ML-r2SCAN+rVV10 gives Sn2HgSbAs in No. 74 a G-modulus of 20 GPa.

ML-DFT (PBEsol) predicts that ScZr8S9Fe3Sn9 in No. 157 has a G-modulus of 48 GPa.